(110)-oriented MgSbTe surface [C2/c] by ML-r2SCAN+rVV10 => IP 4.88 eV
(100)-oriented Li2CaSiS4 surface [I-42m] by ML-DFT-r2SCAN => IP 6.80 eV
(101)-oriented TlCuF3 surface [I4/mcm] by ML-DFT-r2SCAN => IP 6.06 eV
(0001)-oriented MgPdTeO6 surface [P312] by ML-DFT-r2SCAN => IP 8.15 eV